Machine-learning estimates, not calculations

surrogate r2SCAN+rVV10 predicts that a film of ScGe(010) (Cmcm) on AlP(100) (F-43m) (remark: this method failed a lab check: work of separation) has an ideal work of separation (W<sub>sep</sub>) of 1.88 J m⁻².
surrogate r2SCAN+rVV10 gives a film of NdSF(001) (P4/nmm) on SrN<sub>6</sub>(011) (Fddd) an ideal work of separation (W<sub>sep</sub>) of 0.5 J m⁻².
surrogate r2SCAN+rVV10 gives a film of InVO<sub>4</sub>(010) (Cmcm) on HfSe<sub>2</sub>(0001) (P-3m1) an ideal work of separation (W<sub>sep</sub>) of 0.24 J m⁻².
surrogate r2SCAN+rVV10 predicts that a film of Cu<sub>3</sub>Sn(001) (Pmmn) on RuO<sub>2</sub>(110) (P4<sub>2</sub>/mnm) has an ideal work of separation (W<sub>sep</sub>) of 1.49 J m⁻².
surrogate r2SCAN+rVV10 predicts that a film of RbAgO(110) (I4/mmm) on TiS<sub>2</sub>(0001) (P-3m1) has an ideal work of separation (W<sub>sep</sub>) of 0.51 J m⁻².
surrogate r2SCAN+rVV10 predicts that Fm-3m TiN(100) on F-43m YNiSb(100) (remark: this method failed a lab check: work of separation) has an ideal work of separation (W<sub>sep</sub>) of 1.52 J m⁻².
surrogate r2SCAN+rVV10 gives a film of Cs<sub>2</sub>S(100) (Pnma) on AlN(11-20) (P6<sub>3</sub>mc) an ideal work of separation (W<sub>sep</sub>) of 0.46 J m⁻².
surrogate r2SCAN+rVV10 gives a film of In(001) (I4/mmm) on Rh<sub>2</sub>O<sub>3</sub>(100) (Pbcn) (remark: this method failed a lab check: work of separation) an ideal work of separation (W<sub>sep</sub>) of 2.06 J m⁻².
surrogate r2SCAN+rVV10 predicts that a film of WC(11-20) (P-6m2) on SrCl<sub>2</sub>(110) (Fm-3m) (remark: this method failed a lab check: work of separation) has an ideal work of separation (W<sub>sep</sub>) of 1.08 J m⁻².
surrogate r2SCAN+rVV10 gives a film of IrGe<sub>4</sub>(0001) (P3<sub>1</sub>21) on YCo<sub>5</sub>(10-10) (P6/mmm) an ideal work of separation (W<sub>sep</sub>) of 3.56 J m⁻².
surrogate r2SCAN+rVV10 predicts that a film of ZnO(10-10) (P6<sub>3</sub>mc) on BiGaO<sub>3</sub>(010) (Pcca) has an ideal work of separation (W<sub>sep</sub>) of 0.68 J m⁻².
surrogate r2SCAN+rVV10 gives a film of CaPdF<sub>6</sub>(01-12) (R-3) on BiNbO<sub>4</sub>(100) (Pnna) an ideal work of separation (W<sub>sep</sub>) of 0.77 J m⁻².
surrogate r2SCAN+rVV10 predicts that Pmmn Cu3Sn(100) on P-62m Pd2Si(0001) has an ideal work of separation (W<sub>sep</sub>) of 2.6 J m⁻².
surrogate r2SCAN+rVV10 predicts that Ca(111)/wurtzite-structured BeO(11−20) (remark: this method failed a lab check: a work of adhesion's change between two substrates) has a separation work of 0.58 J m⁻².
surrogate r2SCAN+rVV10 predicts that a film of Pt<sub>3</sub>Si(110) (C2/m) on SrSi<sub>6</sub>N<sub>8</sub>(010) (Imm2) (remark: this method failed a lab check: work of separation) has an ideal work of separation (W<sub>sep</sub>) of 2.57 J m⁻².
surrogate r2SCAN+rVV10 predicts that a film of LaPb<sub>3</sub>(110) (Pm-3m) on NbN(10-10) (P-6m2) has an ideal work of separation (W<sub>sep</sub>) of 1.54 J m⁻².
surrogate r2SCAN+rVV10 predicts that a film of Pd<sub>3</sub>Te<sub>2</sub>(110) (Cmcm) on FeAs<sub>2</sub>(010) (Pnnm) (remark: this method failed a lab check: work of separation) has an ideal work of separation (W<sub>sep</sub>) of 1.63 J m⁻².
surrogate r2SCAN+rVV10 gives a film of TbHg(110) (Pm-3m) on LaAlO<sub>3</sub>(01-12) (R-3c) (remark: this method failed a lab check: work of separation) an ideal work of separation (W<sub>sep</sub>) of 1.84 J m⁻².
surrogate r2SCAN+rVV10 gives Ba(110)/orthorhombic perovskite-structured SrHfO<sub>3</sub>(001) (remark: this method failed a lab check: a work of adhesion's change between two substrates) a separation work of 0.9 J m⁻².
surrogate r2SCAN+rVV10 gives a film of YGe<sub>3</sub>(010) (Cmcm) on Sr<sub>2</sub>TiO<sub>4</sub>(001) (I4/mmm) (remark: this method failed a lab check: work of separation) an ideal work of separation (W<sub>sep</sub>) of 2.21 J m⁻².
surrogate r2SCAN+rVV10 predicts that a film of TaC(100) (Fm-3m) on SrSn(001) (Cmcm) has an ideal work of separation (W<sub>sep</sub>) of 1.07 J m⁻².
surrogate r2SCAN+rVV10 gives a film of ZrB<sub>12</sub>(100) (Fm-3m) on ZrO<sub>2</sub>(110) (Fm-3m) (remark: this method failed a lab check: work of separation) an ideal work of separation (W<sub>sep</sub>) of 2.07 J m⁻².
surrogate r2SCAN+rVV10 predicts that a film of Ru<sub>7</sub>B<sub>3</sub>(10-10) (P6<sub>3</sub>mc) on CaHBr(001) (P4/nmm) (remark: this method failed a lab check: work of separation) has an ideal work of separation (W<sub>sep</sub>) of 0.49 J m⁻².
surrogate r2SCAN+rVV10 gives a film of ScGe<sub>2</sub>(021) (Cmcm) on PbTiO<sub>3</sub>(100) (P4mm) (remark: this method failed a lab check: work of separation) an ideal work of separation (W<sub>sep</sub>) of 1.37 J m⁻².
surrogate r2SCAN+rVV10 gives I41md TaP(001) on P63/m Nb3S4(10-10) an ideal work of separation (W<sub>sep</sub>) of 3.23 J m⁻².
surrogate r2SCAN+rVV10 gives a film of Th(100) (Fm-3m) on ZrGe<sub>2</sub>(010) (Cmcm) an ideal work of separation (W<sub>sep</sub>) of 2.96 J m⁻².
surrogate r2SCAN+rVV10 predicts that Fm-3m LiBr(110) on P63mc GaN(11-20) has an ideal work of separation (W<sub>sep</sub>) of 0.8 J m⁻².
surrogate r2SCAN+rVV10 predicts that a film of V<sub>3</sub>Si(111) (Pm-3n) on RbDyO<sub>2</sub>(0001) (R-3m) (remark: this method failed a lab check: work of separation) has an ideal work of separation (W<sub>sep</sub>) of 0.45 J m⁻².
surrogate r2SCAN+rVV10 predicts that a film of TaMoN(001) (P4/nmm) on Co<sub>2</sub>MnGa(100) (Fm-3m) has an ideal work of separation (W<sub>sep</sub>) of 2.87 J m⁻².
surrogate r2SCAN+rVV10 gives Ir(111)/scheelite-structured PbWO<sub>4</sub>(101) (remark: this method failed a lab check: a work of adhesion's change between two substrates) a separation work of 0.79 J m⁻².
surrogate r2SCAN+rVV10 predicts that Immm V3B4(001) on Fm-3m RbF(100) (remark: this method failed a lab check: work of separation) has an ideal work of separation (W<sub>sep</sub>) of 0.52 J m⁻².
surrogate r2SCAN+rVV10 predicts that a film of WC(10-10) (P-6m2) on RuO<sub>2</sub>(110) (P4<sub>2</sub>/mnm) has an ideal work of separation (W<sub>sep</sub>) of 2.09 J m⁻².